Estimated by a model fitted to DFT

Fm-3m Ni(111) on Fm-3m KCl(100) by surrogate r2SCAN+rVV10 (remark: this method failed a lab check: work of separation) -> work of separation 0.39 J/m²
Ba3SnO (111)/Hf2S (0001) interface by surrogate r2SCAN+rVV10 -> work of separation 2.17 J/m²
CdSnP2 (110)/AgCuS (010) interface by surrogate r2SCAN+rVV10 -> work of separation 0.89 J/m²
FePd (101)/Ta2AlC (0001) interface by surrogate r2SCAN+rVV10 -> work of separation 4.87 J/m²
I41/amd Sn(101) on I41/amd TbPO4(110) by surrogate r2SCAN+rVV10 (remark: this method failed a lab check: work of separation) -> work of separation 0.39 J/m²
InGaSb2 (100) [zincblende (110)]/cubic LaAlO3 (110) interface by surrogate r2SCAN+rVV10 -> work of separation 0.82 J/m²
Au (110)/CuAlTe2 (001) interface by surrogate r2SCAN+rVV10 (remark: this method failed a lab check: work of separation) -> work of separation 1.48 J/m²
YPO4 (100) (zircon structure) covered by Ca (111) by surrogate r2SCAN+rVV10 (remark: this method failed a lab check: a work of adhesion's change between two substrates) -> work of separation 1.06 J/m²
CrB4 (101)/Co2MnGa (100) interface by surrogate r2SCAN+rVV10 -> work of separation 4.64 J/m²
Ni3B (010)/MgGeO3 (110) interface by surrogate r2SCAN+rVV10 (remark: this method failed a lab check: work of separation) -> work of separation 1.47 J/m²
Ta3Al2C (100)/Fe2B (001) interface by surrogate r2SCAN+rVV10 -> work of separation 4.35 J/m²
ZrPtGe (001)/AgCuS (001) interface by surrogate r2SCAN+rVV10 (remark: this method failed a lab check: work of separation) -> work of separation 2.62 J/m²
I4/mmm In(101) on P-4m2 InGaP2(100) [zincblende (110)] by surrogate r2SCAN+rVV10 (remark: this method failed a lab check: work of separation) -> work of separation 0.85 J/m²
Fddd TiSi2(010) on R-3m RbLaS2(0001) by surrogate r2SCAN+rVV10 (remark: this method failed a lab check: work of separation) -> work of separation 0.33 J/m²
Y3TaO7 (100)/Y3GaO6 (110) interface by surrogate r2SCAN+rVV10 -> work of separation 1.69 J/m²
NbPd3 (101)/LaOS (110) interface by surrogate r2SCAN+rVV10 (remark: this method failed a lab check: work of separation) -> work of separation 2.52 J/m²
Cmcm Sr2Ta2O7(010) on P-4m2 AlInP2(112) [zincblende (110)] by surrogate r2SCAN+rVV10 -> work of separation 1.09 J/m²
ScSi (111)/NbP (001) interface by surrogate r2SCAN+rVV10 -> work of separation 3.47 J/m²
InGaP2 (100) [zincblende (110)]/CaTiO3 (001) interface by surrogate r2SCAN+rVV10 -> work of separation 1.11 J/m²
TaB (001)/PdF4 (010) interface by surrogate r2SCAN+rVV10 (remark: this method failed a lab check: work of separation) -> work of separation 6.2 J/m²
MnPd (110)/SrSn (111) interface by surrogate r2SCAN+rVV10 -> work of separation 1.87 J/m²
TiRu (100)/Ta3Al2C (100) interface by surrogate r2SCAN+rVV10 -> work of separation 5.4 J/m²
NbC (100)/AgSbF6 (100) interface by surrogate r2SCAN+rVV10 (remark: this method failed a lab check: work of separation) -> work of separation 1.2 J/m²
NdPt2 (110)/TmMg (100) interface by surrogate r2SCAN+rVV10 -> work of separation 3.71 J/m²
YB6 (110)/ThP (100) interface by surrogate r2SCAN+rVV10 -> work of separation 2.08 J/m²
Ir3Si (001)/Si (110) interface by surrogate r2SCAN+rVV10 (remark: this method failed a lab check: work of separation) -> work of separation 5.05 J/m²
SrVO3 (110) (cubic perovskite structure) covered by Al3Sc (111) by surrogate r2SCAN+rVV10 (remark: this method has passed no lab check, and failed one on pairs that react) -> work of separation 1.64 J/m²
Pd3B (001)/Ca3WO6 (010) interface by surrogate r2SCAN+rVV10 (remark: this method failed a lab check: work of separation) -> work of separation 1.82 J/m²
YZn (100)/BaSe (100) interface by surrogate r2SCAN+rVV10 (remark: this method failed a lab check: work of separation) -> work of separation 0.84 J/m²
Y-terminated YB2 (11−21) (aluminium diboride structure) covered by Cd (0001) by surrogate r2SCAN+rVV10 (remark: this method has passed no lab check, and failed one on pairs that react) -> work of separation 1.61 J/m²
HfC (100)/BaSi2O5 (100) interface by surrogate r2SCAN+rVV10 (remark: this method failed a lab check: work of separation) -> work of separation 0.38 J/m²
MoN (10-10)/KMgF3 (100) interface by surrogate r2SCAN+rVV10 (remark: this method failed a lab check: work of separation) -> work of separation 0.88 J/m²